formula	functional	remark	interfacial work of separation [J/m2]
Pt3Sn (111)/graphite-type C (0001)	ML-r2SCAN+rVV10	this method failed a lab check	0.50